Estimated by a model fitted to DFT

| Formula | Symmetry | System | Theory | Remark | Depth of the +1/0 level below the CBM [eV] |
|---|---|---|---|---|---|
| alpha-quartz SiO2 | P3221 | N_i interstitial beside hafnium on the silicon site | surrogate HSE06 | shallow levels aren't counted | 5.14 |